Machine-learning estimates, not calculations

When Fm3̄m Ag(110) on a R3̄m KYS₂(0001) substrate is calculated with surrogate r2SCAN+rVV10 (remark: this method failed a lab check: work of separation), the interfacial work of separation is 0.3 J m⁻².

We ran surrogate r2SCAN+rVV10 on P4/mmm PdHg(101) on P-3m1 Ho2O2Se(01-11) (remark: this method failed a lab check: work of separation) and found that its interfacial work of separation is 0.8 J m⁻².

We ran surrogate r2SCAN+rVV10 on R32 Ni₃S₂(011̄2) on a Pm3̄m CsPbBr₃(100) substrate (remark: this method failed a lab check: work of separation) and found that its interfacial work of separation is 0.8 J m⁻².

We ran surrogate r2SCAN+rVV10 on Pm-3m CoGa(110) on P6/mmm NbB2(0001) and found that its interfacial work of separation is 4.7 J m⁻².

When P6₃/mmc Ta₂AlC(0001) on a R3̄c AlF₃(0001) substrate is calculated with surrogate r2SCAN+rVV10 (remark: this method failed a lab check: work of separation), the interfacial work of separation is 1.4 J m⁻².

We ran surrogate r2SCAN+rVV10 on I4/mmm Rb₂HgO₂(101) on a R3̄m Ca₂PI(0001) substrate and found that its interfacial work of separation is 0.2 J m⁻².

We ran surrogate r2SCAN+rVV10 on TiSi-terminated Ti₅Si₃(101̄1) (Mn5Si3 type) with a Rh(001) overlayer (remark: this method has passed no lab check, and failed one on pairs that react) and found that its interfacial work of separation is 5.6 J m⁻².

We ran surrogate r2SCAN+rVV10 on I4/mmm Pt₂Si(101) on a Cmcm NiB(111) substrate and found that its interfacial work of separation is 2.6 J m⁻².

We ran surrogate r2SCAN+rVV10 on Fm3̄m TiN(100) on a P4/mmm TiAlN₂(110) [rock salt (100)] substrate and found that its interfacial work of separation is 3.5 J m⁻².

When Pnma Ni₂Si(101) on an I4₁md TaAs(001) substrate is calculated with surrogate r2SCAN+rVV10, the interfacial work of separation is 4.7 J m⁻².

We ran surrogate r2SCAN+rVV10 on Fd3̄m HfW₂(111) on a Pnma GdGaO₃(110) substrate (remark: this method failed a lab check: work of separation) and found that its interfacial work of separation is 3.2 J m⁻².

When P6/mmm HfB₂(101̄1) on a P4̄m2 HgCdTe₂(100) [zincblende (110)] substrate is calculated with surrogate r2SCAN+rVV10 (remark: this method failed a lab check: work of separation), the interfacial work of separation is 1.5 J m⁻².